Estimated by a model fitted to DFT

According to ML-HSE, As migration by the interstitial mechanism in ZrSiO4 (I41/amd) (zircon-type, charge -1) has a migration barrier of 0.64 eV.
At the surrogate HSE level, N on O's site next to interstitial K in θ-Al2O3 (C2/m) shows an association energy (Fermi energy at the valence band edge, positive if bound) of -1.41 eV.
According to surrogate HSE, substitutional selenium on the oxygen site neighboring substitutional molybdenum on the gallium site in beta-gallium oxide has an association energy (Mo_Ga••• + Se_O× ⇌ (Mo_Ga-Se_O)•••, positive if bound) of 0.02 eV.
At the ML-estimated HSE level, an interstitial copper atom neighboring a silicon-on-carbon antisite defect in zinc blende silicon carbide (remark: shallow levels aren't counted) shows an ε(1+/1−) − E_v of 2.22 eV.